| Formula | Symmetry | Method | Surface energy γ [J/m2] |
|---|---|---|---|
| C$_{3}$Hf$_{2}$Tc(10$\bar{1}$2) | P$\bar{6}$m2 | ML-DFT-r2SCAN | 2.49 |